Rough figures, taken from calculations and perturbed at random

{"formula": "wurtzite GaN", "sg": "P63mc", "case": "Be on Ga's site next to a vacancy of Ga", "xc": "approximate HSE06", "remark": "Be_Ga–v_Ga can rearrange into a lower defect", "defect-pair binding energy for Be_Ga(-1) + v_Ga(-2) → Be_Ga–v_Ga(-3) [eV]": -0.4}
{"formula": "Y2O3", "sg": "Ia-3", "case": "Ti migration by the interstitial mechanism, bixbyite, charge +2, unpaired electrons: 2", "xc": "approximate r2SCAN", "diffusion barrier (in all three dimensions) [eV]": 2.39}